Surrogate-model predictions

* ruthenium(0001) grown on SrTl(110): surrogate r²SCAN+rVV10 work of separation W_sep 2.55 J/m^2
* yttrium tetraboride (100) grown on LaPb3(100): surrogate r²SCAN+rVV10 work of separation W_sep 1.84 J/m^2
* pentatungsten trisilicide (101) grown on Mo5Ge3(110): surrogate r²SCAN+rVV10 work of separation W_sep 4.46 J/m^2
* Fm-3m ErSb(100) on Fd-3m LiZn(100): surrogate r²SCAN+rVV10 work of separation W_sep 1.57 J/m^2